Estimates, from a fitted model

Columns: ML-estimated formation enthalpy [eV/atom]; ML-estimated melting temperature T_m [K]; ML-estimated volume per atom [Å³]; ML-estimated hardness [GPa]
BaCu2FeS4 -0.96, 1262, 21.0, 2.2
IO7P3 -2.05, 713, 16.50, 3.7
Cl13Cu3FeRb6Se -1.53, 683, 27.3, 1.0
K2O7Ti3 -3.06, 1591, 13.65, 5.2
FeLu2N5Nd2 -1.54, 1982, 13.91, 11
As4Sn3Tm2 -0.70, 1341, 23.9, 3.3
NNa (I4_1/acd, #142) -0.09, 715, 14.74, 1.5
AlI -0.49, 738, 32.6, 0.9